Estimates from a network trained on simulations for known or invented materials:

Calculations on Cr(110)/WS2 monolayer with ML-r²SCAN+rVV10 with HSE06 band edges (remark: this method failed a lab check) yield an n-type Schottky barrier of 0.83 eV.
With ML-r2SCAN, we obtain for Mn5FeSc6N12 in P4mm an estimated bandgap of 0.00 eV.
Calculations on InSn6B7O24 in P21212 with ML-r²SCAN+rVV10 yield an effective hole mass of 7.9 m_e.
With ML-r²SCAN+rVV10, we obtain for a tetragonal PbTiO3(100)/GeF2(011) stack (remark: this method failed a lab check) an interfacial work of separation of 0.97 J/m².